Output of a DFT surrogate for possibly hypothetical materials (not first-principles results):

We ran ML-DFT-r2SCAN on a neutral S vacancy in RuTeS (Pca21) (S-rich) and found that its energy of formation is 3.41 eV.